# Approximate values from a learned model for real and hypothetical materials (not calculations)

Task: estimate the ML-r²SCAN result for the Bi–Zr exchange defect in Zr3Bi4C6 (space group R-3m) (charge: 0).
Answer: antisite pair formation energy (nearby sites) 3.68 eV

Task: estimate the ML-r²SCAN result for the La–Zn exchange defect in La3Zn3SnRh4 (space group P2/m) (charge: 0).
Answer: antisite pair formation energy (nearby sites) 1.53 eV

Q: What does ML-r²SCAN give for Ca and Ge on each other's sites in GeCa3OsO6 (space group R-3c) (charge: 0)?
A: The antisite pair formation energy (nearby sites) is 2.54 eV.

Task: estimate the ML-r²SCAN result for the B–Rh exchange defect in Ba7Ga12B24Pd7Rh12 (space group Cm) (charge: 0).
Answer: antisite pair formation energy (nearby sites) 1.86 eV